# Estimates from a network trained on simulations for materials that may not exist

We ran ML-r2SCAN on CaRe13As9 [P-6m2] and found that its E_coh is 5.68 eV atom⁻¹. We ran ML-r2SCAN on Ni12SiAs3 [P4/mmm] and found that its density of states at the Fermi level is 0.75 per eV per atom.